# A fitted model's guesses for real and hypothetical materials (not simulated directly)

ML-r2SCAN+rVV10 run on monoclinic WN₂O₇ (space group P2₁) finished: average volume per atom = 13.3 Å³ per atom
ML-r2SCAN+rVV10 run on orthorhombic SrTh₂ZnP₄ (space group Cmcm) finished: average volume per atom = 24.8 Å³ per atom